Formula	Space group	Functional	Estimated band gap [eV]
Ag1 As4 Cs6 Li1 Sn1	No. 12	ML-r²SCAN+rVV10	0.99